Within ML-r2SCAN meta-GGA, CaNiSbSi (R3m) is found to have an interband ε2 (1.25 eV) of 13.7. Mn$_{2}$In$_{5}$GaCo$_{6}$Au$_{16}$ (Pmm2) was studied in ML-r2SCAN meta-GGA, where its interband ε2 (1.25 eV) equals 31.1. Y$_{2}$Rh$_{2}$Pb (I$\bar{4}$m2) was studied in ML-r2SCAN meta-GGA, where its interband ε2 (1.25 eV) equals 26.6. Within ML-r2SCAN meta-GGA, SrMo$_{3}$As (P4mm) is found to have an interband ε2 (1.25 eV) of 20.7. Within ML-r2SCAN meta-GGA, Hf2Ir21B6 (Fm-3m) is found to have an interband ε2 (1.25 eV) of 35.8. Within ML-r2SCAN meta-GGA, Sr$_{6}$TaTe$_{8}$ (Fm$\bar{3}$m) is found to have an interband ε2 (1.25 eV) of 0.436. Ta5VCo2 (P-4m2) was studied in ML-r2SCAN meta-GGA, where its interband ε2 (1.25 eV) equals 50.3. Sr2Pt8As (Amm2) was studied in ML-r2SCAN meta-GGA, where its interband ε2 (1.25 eV) equals 36.8. YScAgGa (F$\bar{4}$3m) was studied in ML-r2SCAN meta-GGA, where its interband ε2 (1.25 eV) equals 21.2. Within ML-r2SCAN meta-GGA, CaCuAu$_{4}$Zn$_{2}$ (R$\bar{3}$m) is found to have an interband ε2 (1.25 eV) of 30.7. Within ML-r2SCAN meta-GGA, SrY$_{3}$Si$_{4}$ (P$\bar{1}$) is found to have an interband ε2 (1.25 eV) of 15.7. Ta8Al14Co5Sn2Rh35 (I4/mmm) was studied in ML-r2SCAN meta-GGA, where its interband ε2 (1.25 eV) equals 29.6. Within ML-r2SCAN meta-GGA, Ti$_{4}$ZrPd$_{5}$ (P4/mmm) is found to have an interband ε2 (1.25 eV) of 28.9. Within ML-r2SCAN meta-GGA, ScAgGaSn (Pmmm) is found to have an interband ε2 (1.25 eV) of 31.4. Al$_{16}$Ni$_{6}$Ag (P$\bar{3}$1m) was studied in ML-r2SCAN meta-GGA, where its interband ε2 (1.25 eV) equals 27.2. Zr$_{3}$CCu (P$\bar{1}$) was studied in ML-r2SCAN meta-GGA, where its interband ε2 (1.25 eV) equals 29.3. La3Pd7Au2 (R-3m) was studied in ML-r2SCAN meta-GGA, where its interband ε2 (1.25 eV) equals 32.9. Au1 Co4 Er1 (F4̄3m) was studied in ML-r2SCAN meta-GGA, where its interband ε2 (1.25 eV) equals 38.9. Ca$_{6}$IrPd (C2/m) was studied in ML-r2SCAN+rVV10, where its interband ε2 (1.25 eV) equals 20.5. Within ML-r2SCAN meta-GGA, CaRh$_{2}$Pt (P4/mmm) is found to have an interband ε2 (1.25 eV) of 46.5. Within ML-r2SCAN meta-GGA, Sc$_{3}$RhNi$_{2}$In$_{3}$ (P$\bar{6}$2m) is found to have an interband ε2 (1.25 eV) of 17.3. Ti$_{2}$VCu (Pmmm) was studied in ML-r2SCAN meta-GGA, where its interband ε2 (1.25 eV) equals 32.0. Within ML-r2SCAN meta-GGA, Sr$_{3}$La$_{2}$Mg (P$\bar{6}$) is found to have an interband ε2 (1.25 eV) of 26.8. Within ML-r2SCAN meta-GGA, Pu$_{2}$Sc$_{5}$Al$_{2}$CuPt (Pm) is found to have an interband ε2 (1.25 eV) of 32.1.